Surrogate-model predictions

When a film of CrB-type TaB(001) on η′-Cu₆Sn₅(110) is calculated with ML-r²SCAN+rVV10, the work of separation is 3.15 J/m².

We ran ML-r²SCAN+rVV10 on a film of cubic CaSe(100) on orthorhombic PtGeSe(010) and found that its work of separation is 0.67 J/m².

When Pm-3m CoAl(111) on I41/a SrZnF4(112) is calculated with ML-r²SCAN+rVV10 (remark: this method failed a lab check: work of separation), the work of separation is 1.57 J/m².

We ran ML-r²SCAN+rVV10 on a film of B2 HoRh(111) on cubic InP(111)B (remark: this method failed a lab check: work of separation) and found that its work of separation is 3.21 J/m².

We ran ML-r²SCAN+rVV10 on a film of monoclinic TiS₃(001) on cubic AgSbF₆(110) and found that its work of separation is 0.22 J/m².

We ran ML-r²SCAN+rVV10 on a film of CaFe2O4-type SrY₂O₄(001) on orthorhombic ScAlN₂(110) [wurtzite (10-10)] and found that its work of separation is 1.87 J/m².

We ran ML-r²SCAN+rVV10 on a film of tetragonal FePd(101) on L12 HfIr₃(111) and found that its work of separation is 4.47 J/m².

When a film of NaCl-type ThGe(100) on tetragonal TiGa₃(101) is calculated with ML-r²SCAN+rVV10, the work of separation is 2 J/m².

When a film of tetragonal BaAu₂O₄(110) on monoclinic HgCdO₂(111̄) is calculated with ML-r²SCAN+rVV10, the work of separation is 0.76 J/m².

We ran ML-r²SCAN+rVV10 on a film of L10 NbIr(100) on hexagonal GaN(112̄0) (remark: this method failed a lab check: work of separation) and found that its work of separation is 2.96 J/m².

We ran ML-r²SCAN+rVV10 on K(110) on NaCl(001) (rock salt structure) (remark: this method failed a lab check: a work of adhesion's change between two substrates) and found that its work of separation is 0.23 J/m².

We ran ML-r²SCAN+rVV10 on a film of cubic ZrMo₂(100) on scheelite CaWO₄(001) (remark: this method failed a lab check: work of separation) and found that its work of separation is 2.23 J/m².

When F-43m NiMnSb(111) on P63mc ZnO(0001)A is calculated with ML-r²SCAN+rVV10 (remark: this method failed a lab check: work of separation), the work of separation is 2.95 J/m².

When P63/mmc Sm(0001) on Pm-3m Sc3InN(110) is calculated with ML-r²SCAN+rVV10, the work of separation is 1.9 J/m².

When a film of 1T-PdTe₂(0001) on orthorhombic antiperovskite Sr₃SiO(100) is calculated with ML-r²SCAN+rVV10 (remark: this method failed a lab check: work of separation), the work of separation is 1.39 J/m².

When a film of orthorhombic Y₃Ge₅(010) on orthorhombic PtSi(011) is calculated with ML-r²SCAN+rVV10, the work of separation is 1.83 J/m².

We ran ML-r²SCAN+rVV10 on a film of fcc Ag(111) on tetragonal Sn(100) and found that its work of separation is 1.5 J/m².

We ran ML-r²SCAN+rVV10 on a film of tetragonal Hf₃Ge₂(100) on tetragonal ZrO₂(100) (remark: this method failed a lab check: work of separation) and found that its work of separation is 2 J/m².

When a film of hexagonal TaS₂(0001) on trigonal La₂O₃(0001) is calculated with ML-r²SCAN+rVV10 (remark: this method failed a lab check: work of separation), the work of separation is 0.69 J/m².

We ran ML-r²SCAN+rVV10 on R-3m PtCoO2(0001) on P63/mmc Na3As(0001) (remark: this method failed a lab check: work of separation) and found that its work of separation is 2.75 J/m².

When a film of tetragonal TaO₂(110) on hexagonal Ta₂AlC(0001) is calculated with ML-r²SCAN+rVV10, the work of separation is 3.12 J/m².

When P63/mmc Pt2Si3(0001) on Fm-3m ZrC(100) is calculated with ML-r²SCAN+rVV10, the work of separation is 2.93 J/m².

When Pm-3m RuAl(100) on I-42d MgSiAs2(101) is calculated with ML-r²SCAN+rVV10 (remark: this method failed a lab check: work of separation), the work of separation is 4.17 J/m².

When a film of cubic NbC(100) on tetragonal Si₃Ge(110) [diamond structure (100)] is calculated with ML-r²SCAN+rVV10 (remark: this method failed a lab check: work of separation), the work of separation is 1.39 J/m².

We ran ML-r²SCAN+rVV10 on P63/mmc K3Bi(10-10) on P63/mmc WS2(0001) and found that its work of separation is 0.3 J/m².

We ran ML-r²SCAN+rVV10 on a film of tetragonal Pd₄S(110) on hexagonal Hf(0001) and found that its work of separation is 4.97 J/m².

When P63/mmc Os(10-10) on R-3m Bi2Te2Se(0001) is calculated with ML-r²SCAN+rVV10 (remark: this method failed a lab check: work of separation), the work of separation is 1.4 J/m².

When a film of tetragonal BaNb₄O₆(100) on tetragonal Fe₂B(101) is calculated with ML-r²SCAN+rVV10, the work of separation is 3.46 J/m².

We ran ML-r²SCAN+rVV10 on Pm-3m HoMg(100) on Pnnm PtGe2(110) and found that its work of separation is 3.07 J/m².

We ran ML-r²SCAN+rVV10 on a film of hexagonal perovskite Ba₅Nb₄O₁₅(0001) on rhombohedral AlF₃(101̄4) and found that its work of separation is 0.58 J/m².

We ran ML-r²SCAN+rVV10 on a film of rutile IrO₂(101) on fcc Pt(110) and found that its work of separation is 2.55 J/m².

We ran ML-r²SCAN+rVV10 on Pm-3n Nb3Sn(100) on Fd-3m NdMg2(100) and found that its work of separation is 2.6 J/m².